Zn16SiGe7O32 (space group I-42d), Ge_Zn + Zn_Ge antisite pair, charge: 0 by ML-r2SCAN -> energy to exchange two nearby atoms 1.24 eV